{"formula": "film of MoB on GaN(10-10)", "xc": "ML-r2SCAN with HSE06 band edges", "remark": "this method failed a lab check", "barrier height ΦBn [eV]": 0.93}